Machine-learning estimates, not calculations

Formula; System; Theory; Remark; Result
zinc-blende InP; S on P's site next to interstitial Cu; ML-predicted HSE06; -; charge-neutral pair binding energy -0.28 eV
rutile SnO2; complex of aluminum substituting for tin and substitutional germanium on the tin sublattice; estimated HSE06; -; association energy for Al_Sn(0) + Ge_Sn(+1) → Al_Sn–Ge_Sn(+1) 0.32 eV
monoclinic HfO2; Mo on the Hf sublattice immediately neighbouring one K atom in an interstitial position; surrogate HSE06; -; binding energy for Mo_Hf(-1) + K_i(-1) → Mo_Hf–K_i(-2) 1.17 eV
tetragonal SrTiO3; Mo replacing a Ti atom beside B replacing a Sr atom; ML-predicted HSE06; shallow levels aren't counted; (+1/0) level measured from the valence band maximum 3.15 eV